Estimates for ideal, clean interfaces

* Cu(100) (Fm-3m)/BiOF(001) (P4/nmm) interface: ML-estimated r2SCAN+rVV10 (remark: this method failed a lab check: work of separation) interfacial work of separation 0.75 J/m²